A fitted model's guesses for real and hypothetical materials (not calculations).

When triclinic ordered Si₁.₅Sn₁.₅MoSe₈ [P1] (calculated at 300 K) is calculated with ML-r2SCAN+rVV10, the lattice thermal conductivity κl in the absence of isotopic disorder is 2.35 W/m·K.

We ran ML-r2SCAN+rVV10 on amorphous Ge17S76Se7 (remark: a learned potential made the glass) and found that its energy of formation is -0.09 eV atom⁻¹.